Learned estimates of DFT results for known or invented materials.

We ran ML-DFT-r2SCAN on Ba5In2Fe6Sb2As (I4/mcm) and found that its spin polarization P at the Fermi energy is -16 %.